Approximate values from a learned model for known or invented materials

When the (110) facet of tetragonal Mg2PbI6 (magnesium lead iodide) [P4_2/mnm, no. 136] is calculated with ML-r2SCAN+U, the γ_surf is 0.12 J m⁻².
When glassy Ge0.75Zr0.25O2 is calculated with ML-r2SCAN+rVV10 (remark: a learned potential made the glass), the energy of formation is -2.17 eV/atom.
We ran ML-r2SCAN+rVV10 on In3Se [R-3m] (remark: without LO-TO splitting) and found that its highest-frequency Γ mode without LO–TO splitting is 141 cm⁻¹.
When the (211) facet of cubic La3Se4 (lanthanum selenide) [I-43d, no. 220] is calculated with an ML model of the study of adsorption in HSE06 (starting from r2SCAN+rVV10's structures), the HSE06-calculated sulfur adsorption energy ΔE_S is -2.89 eV.
We ran ML-r2SCAN+rVV10 on single-layer α-In2Se3 (octahedral In down)/Mo(111) and found that its work per unit area to rigidly separate the interface is 4.28 J m⁻².
We ran ML-r2SCAN+U on tetragonal TlNdMo2O8 (thallium neodymium molybdenum oxide) [P4/nnc, no. 126] (remark: without LO-TO splitting) and found that its highest-frequency Γ mode without LO–TO splitting is 939 cm⁻¹.
We ran ML-RPBE on the (100) surface of UTh3As4 [Pm-3m] and found that its ΔE_OH* (RPBE) is -1.37 eV.
When La2SbSe5 [Pbam] is calculated with ML-DFT (r2SCAN), the ρ(300 K) is 123 μΩ·cm.
We ran an ML model of the study of adsorption in HSE06 (starting from r2SCAN's structures) on the (101) facet of tetragonal V2CoB2 (vanadium cobalt boride) [P4/mnc, no. 128] and found that its HSE06-calculated hydrogen adsorption energy ΔE_H is -1.00 eV.
We ran ML-DFT (r2SCAN) on the (021) facet of monoclinic La3In5Ga8SnRu2 [Cm, no. 8] and found that its WF is 3.89 eV.
When AuMo on a SiO2 substrate is calculated with ML-DFT (r2SCAN) (remark: a learned potential made the glass), the unrelaxed Wad is 0.20 J m⁻².
We ran ML-r2SCAN with HSE06 band edges on the ZnO(0001)/MoPt2Si3 interface (remark: this method failed a lab check) and found that its Schottky barrier to the conduction band is -0.69 eV.
When hexagonal Cr2AlC(10-10) on top of HfO2(210) (Pca2_1) is calculated with ML-r2SCAN+rVV10 with HSE06 band edges (remark: this method failed a lab check), the Schottky barrier to the conduction band is 1.99 eV.
When monoclinic intermetallic Sr5Ag2Bi5 [C2/m, no. 12] is calculated with ML-r2SCAN+rVV10, the heat of formation is -0.78 eV/atom.
When amorphous Ta62W25Nb13 oxide is calculated with ML-r2SCAN+rVV10 (remark: a learned potential made the glass), the energy of formation is -2.78 eV/atom.
When the (013) surface of Mg5Rh6Al [Immm] is calculated with ML-DFT (r2SCAN), the γ_surf is 1.92 J m⁻².
We ran ML-vdW-DF3-opt2 on tetragonal intermetallic Y4Sc2Sn3 [I4/mmm, no. 139] and found that its predicted electronic band gap is 0.00 eV.
We ran ML-r2SCAN+rVV10 on LaBiSb2 [P4/mmm] and found that its unscreened plasma frequency is 6.87 eV.
We ran ML-DFT (r2SCAN) on amorphous Al60Si22Hf18 oxide (remark: a learned potential made the glass) and found that its low-frequency dielectric constant is 9.0.
We ran ML-HSE06 with spin–orbit coupling on the Si0.59375Ge0.40625/Si0.96875Sn0.03125 interface on Ge(001) (remark: this method failed a lab check) and found that its conduction band offset Ec(Si0.96875Sn0.03125) − Ec(Si0.59375Ge0.40625) is -0.28 eV.
We ran ML-r2SCAN+rVV10 with HSE06 band edges on the rhombohedral Sr2NI(0001)/trigonal SiO2(10-11) heterointerface, fit 2 and found that its valence band offset Ev(Sr2NI) − Ev(SiO2) is 4.14 eV.
We ran ML-r2SCAN+rVV10 on glassy As29Se56Si15 (remark: a learned potential made the glass) and found that its mass density ρm is 3.87 g/cm3.
We ran ML-DFT (LDA) on the (110) facet of cubic CIrSn [F-43m, no. 216] and found that its γ_surf is 1.07 J m⁻².
We ran ML-hybrid DFT (HSE06) on Ga on Ge's site in Ca2Ge3O8 [C2/m] (remark: further charges may be stable) and found that its acceptor ionization energy (0/1−) is 1.00 eV.
We ran ML-r2SCAN with HSE06 band edges on the β-Ga2O3(010)/HfW2 interface (remark: this method failed a lab check) and found that its Schottky barrier to the conduction band is 0.24 eV.
When the Hg0.25Cd0.75S0.125Se0.875/In0.5625Al0.4375As interface on In0.625Al0.375As(001) is calculated with ML-HSE06 with spin–orbit coupling (remark: this method failed a lab check), the valence band offset Ev(Hg0.25Cd0.75S0.125Se0.875) − Ev(In0.5625Al0.4375As) is -0.37 eV.
We ran ML-r2SCAN+U+rVV10 on tetragonal C10H6CuN4NiO4 [P4_2/mmc, no. 131] (remark: without LO-TO splitting) and found that its highest-frequency Γ mode without LO–TO splitting is 3406 cm⁻¹.
When triclinic HfSnO4 (hafnium tin oxide) [P-1, no. 2] is calculated with ML-DFT (r2SCAN), the direction-averaged phonon thermal conductivity of the isotopically pure crystal at 300 K from the Boltzmann transport equation with r2SCAN is 10.0 W m⁻¹ K⁻¹.
When substitutional O on the P site (OP) in tetragonal CaSiP2 [P4_12_12, no. 92] is calculated with ML-hybrid DFT (HSE06) (remark: further charges may be stable), the charge-state transition level (1+/0) referenced to the VBM is 1.51 eV.
We ran ML-r2SCAN+U on the (22-1) surface of LiLuP2O7 [P21] (from the bulk band edges) and found that its valence band maximum below the vacuum level is 8.21 eV.
When cubic Na3PoF [Pm-3m, no. 221] is calculated with ML-hybrid DFT (HSE06), the ε_inf is 4.41.
We ran ML-HSE06 with spin–orbit coupling on the In0.1875Al0.8125As0.25Sb0.75/In0.75Al0.25P interface on GaSb(001) (remark: this method failed a lab check) and found that its conduction band offset Ec(In0.75Al0.25P) − Ec(In0.1875Al0.8125As0.25Sb0.75) is -0.64 eV.